Calculated results with some random noise added

According to approximate HSE06, the Sc_Hf-Li_i pair in monoclinic HfO2 (space group P21/c) (remark: some electrons of Sc_Hf–Li_i(-1) may be the host's own) has a (0/-1) level measured from the valence band maximum of 5.34 eV.
At the approximate HSE06 level, an extra, interstitial H atom beside a Mg atom occupying a Ga site in monoclinic Ga2O3 shows a binding energy for Mg_Ga(-1) + H_i(+1) → Mg_Ga–H_i(0) of 0.95 eV.
According to approximate HSE06, the V_Si-Li_i pair in diamond cubic Si (remark: the atom fills the vacancy) has an energy gain upon v_Si(-1) + Li_i(+1) → v_Si–Li_i(0) of 0.95 eV.
At the approximate HSE06 level, C on the O sublattice adjacent to interstitial H in alpha-Al2O3 (remark: the host may rearrange around C_O–H_i(-3)) shows a fixed-charge binding energy (q = -3) of -0.5 eV.
At the approximate HSE06 level, Zn_i with charge 0 in ZrO2 (space group P21/c) (monoclinic) shows a hopping barrier for long-range diffusion (at least along [0 1 0]) of 2.44 eV.
At the approximate r2SCAN level, diffusing Br interstitials in the +1 charge state in 3C-SiC (remark: r2SCAN's barrier changed by -0.31 eV from the smaller supercell to the larger, so it may not be converged in the cell's size; In r2SCAN a form with the displaced host atom further from the guest, or the host further rearranged, lies up to 0.4 eV below the lowest compact form) shows a migration enthalpy (in all three dimensions) of 1.31 eV.
According to approximate r2SCAN, interstitial O diffusion in BAs (space group F-43m) (zinc-blende, charge 0) has a hopping barrier for long-range diffusion (in all three dimensions) of 2.66 eV.
At the approximate HSE06 level, Ga on the In site paired with Ge at an In site in bixbyite In2O3 shows a binding energy (positive if they attract) (Fermi level at the conduction band's bottom) of 0.01 eV.
At the approximate HSE06 level, F on O's site next to a vacancy of O in rutile SnO2 shows a binding energy of the neutral pair of -0.04 eV.
At the approximate HSE06 level, N on O's site next to a vacancy of O in InGaZnO4 (space group P2/m) (an ordered alloy) (remark: N_O–v_O(+6) may not be converged; the host may rearrange around N_O–v_O(+4); N_O–v_O(+4) may not be converged) shows a charge transition level (+6/+4) below the conduction band minimum of 2.46 eV.
At the approximate HSE06 level, Zr substituting for Al next to a missing Al atom in w-AlN (remark: v_Al can rearrange into a lower defect) shows a binding energy (positive if they attract) (Zr_Al(+1) + v_Al(0) → Zr_Al–v_Al(+1)) of 0.34 eV.
According to approximate HSE06, P on the Ge site next to Si replacing a Ge atom in diamond-cubic Ge has a binding energy in the neutral charge state of -0.01 eV.